Surrogate-model predictions

fluorite-type RaF2(111) with a fluorite-type HgF2(111) overlayer / ML-predicted r²SCAN+rVV10 / work of separation 2.8 J m-2
rhombohedral CdCl2(0001) with a fcc Cu(111) overlayer / ML-predicted r²SCAN+rVV10 (remark: this method failed a lab check: work of separation) / work of separation 0.3 J m-2
α-Ta(111) with a fcc Au(111) overlayer / ML-predicted r²SCAN+rVV10 / work of separation 4.3 J m-2
monoclinic Al2O3(100) with a tetragonal FeNi(001) overlayer / ML-predicted r²SCAN+rVV10 (remark: this method failed a lab check: work of separation) / work of separation 0.9 J m-2
V(110) in contact with Mo-terminated SrMoO3(001) / ML-predicted r²SCAN+rVV10 (remark: this method has passed no lab check, and failed one on pairs that react) / work of separation 3.9 J m-2
Cu3Au(111) in contact with ZrN(001) / ML-predicted r²SCAN+rVV10 (remark: this method has passed no lab check, and failed one on pairs that react) / work of separation 2.3 J m-2
orthorhombic SrHfO3(001) with a cubic Ir(110) overlayer / ML-predicted r²SCAN+rVV10 (remark: this method failed a lab check: work of separation) / work of separation 2 J m-2
perovskite KTaO3(100) with a L12 ScRh3(100) overlayer / ML-predicted r²SCAN+rVV10 (remark: this method failed a lab check: work of separation) / work of separation 0.9 J m-2
Au(001) in contact with Nb-terminated Nb2AlC(0001) / ML-predicted r²SCAN+rVV10 (remark: this method has passed no lab check, and failed one on pairs that react) / work of separation 4.4 J m-2
hexagonal ZnS(0001)B with an α-Mg3Sb2(0001) overlayer / ML-predicted r²SCAN+rVV10 / work of separation 1.2 J m-2
chalcopyrite CaGeN2(001) with a cubic GaAs(110) overlayer / ML-predicted r²SCAN+rVV10 / work of separation 1.2 J m-2
cubic BaSnO3(100) with a hexagonal MoC(11-20) overlayer / ML-predicted r²SCAN+rVV10 (remark: this method failed a lab check: work of separation) / work of separation 2.4 J m-2